Values estimated by a neural network for possibly hypothetical materials (not calculations):

ML-r2SCAN+rVV10 with HSE06 band edges run on monolayer InSe on Sc(0001) (remark: this method failed a lab check) finished: electron barrier = 0.91 eV
ML-r2SCAN+rVV10 with HSE06 band edges run on Ir(110) contact to ZrSe3 monolayer (remark: this method failed a lab check) finished: electron barrier = 0.26 eV
ML-r2SCAN+rVV10 with HSE06 band edges run on Bi(0001) contact to phosphorene monolayer (remark: this method failed a lab check) finished: electron barrier = 0.48 eV
ML-r2SCAN+rVV10 with HSE06 band edges run on Ag(110) contact to InSe monolayer (remark: this method failed a lab check) finished: electron barrier = 0.10 eV
ML-r2SCAN+rVV10 with HSE06 band edges run on Ag(100) contact to h-BN monolayer (remark: this method failed a lab check) finished: electron barrier = 2.47 eV
ML-r2SCAN+rVV10 with HSE06 band edges run on HfSiS contact to ZrNCl monolayer (remark: this method failed a lab check) finished: electron barrier = 0.30 eV
ML-r2SCAN+rVV10 with HSE06 band edges run on Ru(11-20) contact to WSe2 monolayer (remark: this method failed a lab check) finished: electron barrier = 0.87 eV
ML-r2SCAN+rVV10 with HSE06 band edges run on AuIn2(111) contact to PtSe2 monolayer (remark: this method failed a lab check) finished: electron barrier = 0.75 eV
ML-r2SCAN+rVV10 with HSE06 band edges run on Ru(10-11) contact to ZrS3 monolayer (remark: this method failed a lab check) finished: electron barrier = 0.12 eV
ML-r2SCAN+rVV10 with HSE06 band edges run on Ir(111) contact to h-BN monolayer (remark: this method failed a lab check) finished: electron barrier = 3.76 eV
ML-r2SCAN+rVV10 with HSE06 band edges run on Ir(111) contact to PtS2 monolayer (remark: this method failed a lab check) finished: electron barrier = 1.27 eV
ML-r2SCAN+rVV10 with HSE06 band edges run on monolayer GaTe on MoSi2(110) (remark: this method failed a lab check) finished: electron barrier = 0.49 eV